According to ML-DFT (r2SCAN), cubic ScRu2La (Fm-3m, No. 225) has a compressional wave velocity of 4.4 km/s. According to ML-DFT (r2SCAN), Ag3Ga3Al (P63/m) has a compressional wave velocity of 3.8 km/s. According to ML-DFT (r2SCAN), orthorhombic Ba4B6O13 (Iba2, No. 45) has a compressional wave velocity of 5.1 km/s. At the ML-DFT (r2SCAN) level, monoclinic ZrNb3Al2C2 (Cm, No. 8) shows a compressional wave velocity of 7.2 km/s. According to ML-DFT (r2SCAN), YMnRuC2 (C2/m) has a compressional wave velocity of 6.0 km/s. According to ML-r2SCAN+U, KNiPdF5 (Imma) has a compressional wave velocity of 4.2 km/s. According to ML-DFT (r2SCAN), TiCu3Zn9 (C2/m) has a compressional wave velocity of 5.0 km/s. At the ML-DFT (r2SCAN) level, tetragonal Ca5Pd4Sn (P4/mmm, No. 123) shows a compressional wave velocity of 3.9 km/s. At the ML-r2SCAN+U level, cubic MnCr2IrO8 (P-43m, No. 215) shows a compressional wave velocity of 7.5 km/s. According to ML-DFT (r2SCAN), Hf9AlSi4 (I4/mcm) has a compressional wave velocity of 4.8 km/s. At the ML-r2SCAN+rVV10 level, orthorhombic Pr3Zn3Ag5Se9S4 (Fdd2, No. 43) shows a compressional wave velocity of 3.9 km/s. At the ML-DFT (r2SCAN) level, tetragonal Cu8SnTe8 (P-4m2, No. 115) shows a compressional wave velocity of 3.6 km/s. At the ML-DFT (r2SCAN) level, tetragonal BaMnFeSi2 (I-4m2, No. 119) shows a compressional wave velocity of 4.7 km/s. According to ML-r2SCAN+rVV10, monoclinic Br3Cl2 (Cm, No. 8) has a compressional wave velocity of 2.3 km/s. At the ML-DFT (r2SCAN) level, orthorhombic KV3H2S2O14 (Pmmn, No. 59) shows a compressional wave velocity of 5.3 km/s. At the ML-DFT (r2SCAN) level, orthorhombic ScVPt2Ge2 (Pmn21, No. 31) shows a compressional wave velocity of 4.9 km/s. According to ML-r2SCAN+rVV10, monoclinic Nd11As11Se10 (C2/m, No. 12) has a compressional wave velocity of 4.4 km/s. At the ML-DFT (r2SCAN) level, tetragonal MoAlSi (I4mm, No. 107) shows a compressional wave velocity of 7.8 km/s. According to ML-r2SCAN+U, tetragonal Ca2MnO3Br (I4/mmm, No. 139) has a compressional wave velocity of 5.6 km/s. At the ML-DFT (r2SCAN) level, orthorhombic Ir2GeSb (Pmc21, No. 26) shows a compressional wave velocity of 4.6 km/s. At the ML-DFT (r2SCAN) level, Sc5As2 (I4/mmm) shows a compressional wave velocity of 6.0 km/s. According to ML-DFT (r2SCAN), orthorhombic Sr2PdNi2 (Immm, No. 71) has a compressional wave velocity of 3.9 km/s. According to ML-DFT (r2SCAN), cubic Sr4MgTi3O12 (Im-3m, No. 229) has a compressional wave velocity of 7.5 km/s. At the ML-DFT (r2SCAN) level, orthorhombic YAl2Zn10 (Fmmm, No. 69) shows a compressional wave velocity of 5.1 km/s. At the ML-DFT (r2SCAN) level, hexagonal SrPt3In2 (P6/mmm, No. 191) shows a compressional wave velocity of 4.1 km/s. At the ML-DFT (r2SCAN) level, tetragonal Si3CuZn2 (P4/mmm, No. 123) shows a compressional wave velocity of 5.5 km/s. At the ML-r2SCAN+U level, monoclinic Sr2HfMoO6 (P21/c, No. 14) shows a compressional wave velocity of 6.5 km/s. According to ML-r2SCAN+rVV10, monoclinic Sc6Si2SbS3 (C2/m, No. 12) has a compressional wave velocity of 6.5 km/s. According to ML-DFT (r2SCAN), Be2MoO4(TeO3) (P21) has a compressional wave velocity of 4.7 km/s. At the ML-DFT (r2SCAN) level, tetragonal Y4Pd (I-42d, No. 122) shows a compressional wave velocity of 3.8 km/s. At the ML-DFT (r2SCAN) level, orthorhombic Ca2InGaS5 (Cmc21, No. 36) shows a compressional wave velocity of 4.8 km/s. According to ML-r2SCAN+rVV10, monoclinic Eu3Si2P4 (C2/c, No. 15) has a compressional wave velocity of 4.5 km/s.